CuTi$_{8}$Sn$_{7}$Cl$_{48}$ [I4/mmm, no. 139]
functional: ML-PBE0
estimated band gap E$_{g}$: 1.78 eV